CoHf<sub>6</sub>N<sub>4</sub> (space group Cmcm, No. 63) | ML-r2SCAN meta-GGA | bulk modulus: 229 GPa
CsRbGa<sub>3</sub> (space group I4/mmm, No. 139), 300 K | ML-r2SCAN meta-GGA | isotopically pure lattice thermal conductivity: 0.6 W/(m K)
Ta<sub>5</sub>O<sub>8</sub> (space group P4/m, No. 83), (1 2 1)-oriented surface | ML-r²SCAN+rVV10 | work function: 3.9 eV
LiGdS<sub>2</sub> (space group R-3m, No. 166) | ML-HSE06 hybrid DFT | estimated band gap: 2.9 eV
Rb<sub>5</sub>Li<sub>2</sub>Bi<sub>2</sub>As (space group P-1, No. 2) | ML-r²SCAN+rVV10 | estimated band gap: 0.4 eV
Ba<sub>2</sub>CoO<sub>4</sub> (space group P2<sub>1</sub>/c, No. 14) | ML-r²SCAN+U+rVV10 and HSE06 | static permittivity: 17
Li16NiAgPd7Au7 (space group I4mm) | ML-r2SCAN meta-GGA | resistivity at 300 K: 9 μΩ cm
ScSb<sub>2</sub> (space group Cmcm, No. 63), Sb vacancy diffusion, path: the easiest | ML-r²SCAN on a learned potential's paths | migration barrier: 0.4 eV